A fitted model's guesses for materials that may not exist (not first-principles results):

According to ML-r2SCAN, RhBi on AlN(0001) has an areal energy density of the interface of 2.25 J/m2.
According to ML-r2SCAN+rVV10, bilayer PCl3 (remark: this method failed a lab check) has an ideal work of separation of 0.152 J/m2.
At the ML-r2SCAN+rVV10 with HSE06 band edges level, the cubic NaI(100)/orthorhombic BaSi2O5(100) interface shows a valence band offset E_v(NaI) − E_v(BaSi2O5) of 2.00 eV.
According to ML-r2SCAN with HSE06's shift, amorphous Ta81Hf19 oxide (remark: a learned potential made the glass; this method failed a lab check) has a predicted E_Tauc of 4.71 eV.
According to ML-r2SCAN with HSE06 band edges, Pt3Zn on AlN(10-10) (remark: this method failed a lab check) has an electron barrier height of 3.35 eV.
At the ML-r2SCAN with HSE06 band edges level, VP4 on 4H-SiC(000-1) (remark: this method failed a lab check) shows an electron barrier height of 1.15 eV.
According to ML-r2SCAN, Cd3Si5C2N6 (space group I-43m) has an enthalpy of formation of -0.64 eV per atom.
At the ML-r2SCAN level, LaThSiO4N (space group P2_1/c) shows an electronic part of the relative permittivity (ε_el) of 4.50.
According to ML-r2SCAN+rVV10 with HSE06 band edges, F replacing O in BaBi2O4 (space group C2/m) (in the growth regime where the defect forms most readily) (remark: further charges may be stable) has a defect formation enthalpy with the Fermi energy at midgap of -0.05 eV.
At the ML-r2SCAN level, AgBr (space group Fm-3m) shows a predicted bandgap energy of 1.13 eV.
According to ML-HSE06, K2MgTi3O8 (space group P2_1) (remark: without LO-TO splitting) has a highest Γ-point phonon frequency of 870 cm^-1.
At the ML-HSE06 level, RbGeBO3 (space group P6_3) (remark: without LO-TO splitting) shows a highest Γ-point phonon frequency of 1349 cm^-1.